Estimates only: a machine-learned model predicted what each named method would give, and no value below is a calculation or measurement. Some random noise has been added.

With exchange and correlation described by surrogate HSE, the E<sub>bind</sub> for neutral pair from neutral constituents (positive if bound) for As on the O site paired with Pd at an interstitial site in ordered Hf<sub>0.5</sub>Zr<sub>0.5</sub>O<sub>2</sub> (Pc, ordered arrangement of the alloy atoms) is 3.42 eV.
Turning to a substitutional zinc atom sitting between the Zn film and the Si(110) surface (remark: an idealized interface), the surrogate r²SCAN interfacial dopant segregation energy amounts to about -1.51 eV.
For a cluster of two Sn and two N substituted next to a vacancy in diamond cubic Si (Fd-3m), the surrogate HSE vacancy-dopant cluster binding energy (amount by which the neutral cluster lies below all its isolated neutral parts) is 6.6 eV.
In surrogate HSE, the binding energy (neutral pair from neutral constituents, energy released on pairing) associated with Li on Ge's site next to Sc on Ge's site in zinc-blende SiGe (F-43m, an ordered alloy) is 3.12 eV.
